Predictions of a model fitted to DFT for known or invented materials (not calculations).

Q: What does ML-DFT (r2SCAN) give for orthorhombic Na4Ag4Te3S3 (Ama2)?
A: The dip reflectivity R_dip is 13.4 %.